Estimates, from a fitted model

# ML-estimated atomic volume [Å³]; ML-estimated melting point [K]; ML-estimated Young's modulus [GPa]; ML-estimated Debye characteristic temperature [K]
CrFeClO₄ 15.53 946 54 329
Cl₁₈Cs₂HgTa₆ 25.1 924 32.5 160
CaH₂₀C₈I₄N₂O₂ 13.31 484 13.3 195
V₃GeP₅O₁₉ 12.11 1329 115 524
Ca₃Ho₂Fe₆As₈ 18.75 1556 92 274
LuAu₀.₉₂Sb₀.₀₈ 21.5 1950 100 194
NaSrBP2O11 13.26 955 61 404
RbGeIn₃O₇ 14.22 1791 120 364
Sr2Tb2Gd2CuO9 13.98 2083 170 388
CsCuCO₃F 15.28 921 51 267
BaFe₂AgF₉ 13.85 928 58 284
Rb₆Nb₂H₂O₉ 18.37 1055 35.1 227
TlB12 8.50 1883 317 754
As₂Te₁₂Ge₂F₂₁ 20.7 594 26.9 180
LaLiBN 14.60 1634 121 395
BaMg₂Al₂N₄ 12.94 1858 196 566
TmCoO₅ 12.93 1087 94 341
InHCl₂ 24.1 291 12.7 135
As₂BrF₁₅ 14.65 262 16.2 187
Ir₂FeH₆ 7.32 859 131 332
ErNi₆Si₆ 12.75 1625 238 507
Cd₀.₁₇Ga₀.₈Sb₀.₈₃Te₀.₂ 29.3 961 70 236
Y2W2S2O13 13.65 1186 70 314
SmSiClO₃ 14.96 1631 120 418
Mn₂MgAs₂H₂O₉ 11.24 1171 100 446
AgGdP2O7 12.92 1255 85 362
SrEu₂O₄ 15.31 2252 145 359
Sc3Co2P5Se6O31 12.92 1108 87 415
Nb₂CdP₄H₂₈C₄O₁₈ 9.69 539 28.9 330
CrH₈C₂S₂N₂O₄ 11.64 578 22.1 292
SrNa(BSe2)3 (space group Cc) 24.4 850 26.8 181
Cu6AsSe5Cl (space group F-43m) 19.63 985 56 227